Estimates for ideal, clean interfaces

When Pa-3 CuS2(100) on F-43m InP(110) is calculated with ML-estimated r2SCAN+rVV10 (remark: this method failed a lab check: work of separation), the work per unit area to separate the interface into two free surfaces is 0.6 J m-2.